Estimates for ideal, clean interfaces

- orthorhombic TiGe₂ (010)/cubic LaP (100): surrogate r2SCAN+rVV10 (remark: this method failed a lab check: work of separation) work of separation 1.09 J/m²
- body-centered tetragonal In (001)/orthorhombic Cu₂GeTe₃ (121): surrogate r2SCAN+rVV10 work of separation 0.91 J/m²
- β-Ba₂TiO₄ (001)/trigonal Mg₃Nb₆O₁₁ (101̄0): surrogate r2SCAN+rVV10 work of separation 1.68 J/m²
- Cu (111) on top of LaInO₃ (001): surrogate r2SCAN+rVV10 (remark: this method failed a lab check: a work of adhesion's change between two substrates) work of separation 1.34 J/m²
- Fm-3m TiC(100) on P6/mmm ThIr5(10-10): surrogate r2SCAN+rVV10 work of separation 3.22 J/m²
- P-3m1 Er2O2Se(0001) on P41212 SiO2(001): surrogate r2SCAN+rVV10 work of separation 2.04 J/m²
- Cmcm CaTi2O4(001) on F-43m InP(110): surrogate r2SCAN+rVV10 (remark: this method failed a lab check: work of separation) work of separation 1.11 J/m²
- I4/mcm Ir3Si(110) on C2/m Nb6C5(110): surrogate r2SCAN+rVV10 work of separation 5.4 J/m²